ML-r2SCAN+rVV10 gives bilayer TaOBr2 (remark: this method failed a lab check) a work of separation of 0.234 J/m^2.

ML-hybrid DFT (HSE06) gives a (1 1 -1)-oriented NbAcO4 surface in C2/c (from the bulk band edges) a VBM depth below vacuum of 6.06 eV.

ML-r2SCAN+rVV10 on a learned potential's paths gives Se migration by the interstitial mechanism in LiTbSe2 in R-3m (charge: 2, path: the easiest) a migration barrier of 0.33 eV.

ML-DFT (r2SCAN) predicts that Al3AgCa in P-31m has a plasma energy of 4.75 eV.

ML-r2SCAN+rVV10 gives Sb (0001) bonded to M′-fergusonite-structured YTaO4 (−111) (remark: this method failed a lab check) a work of separation of 0.33 J/m^2.

an ML model of a dielectric-dependent hybrid + spin-orbit coupling predicts that β-Al1.5Ga0.5O3/β-In0.5Ga1.5O3 on β-Ga2O3(010) (remark: this method failed a lab check) has a valence band offset ΔEv (positive if lower in β-In0.5Ga1.5O3) of -0.17 eV.

ML-r2SCAN+rVV10 with HSE06 band edges predicts that a Pd dopant on a Hg site (PdHg) in Hg2MgS3 in Cmc2_1 (under the most favorable growth conditions for the defect) (remark: further charges may be stable) has an E_form (EF at midgap) of 1.24 eV.

ML-r2SCAN+rVV10 predicts that hexagonal MoC (10-10) on cubic AlAs (110) (remark: this method failed a lab check) has a work of separation of 1.97 J/m^2.

ML-DFT (r2SCAN) gives a neutral Co vacancy defect (VCo) in Zr3CoS6 in P6_3mc (Co-rich conditions) a formation enthalpy of 0.26 eV.

ML-r2SCAN+rVV10 predicts that Fe (110) bonded to rock salt-structured TaC (110) (remark: this method failed a lab check) has a work of separation of 4.75 J/m^2.

ML-DFT (r2SCAN) gives a (0 0 1)-oriented Rh6Cd3Mg3Se7S8 surface in P2_1 a γ_surf of 0.70 J/m^2.

ML-DFT (r2SCAN) predicts that Sr3Ca3Hf4Al2Si7 in P4/nmm has a B0 of 61 GPa.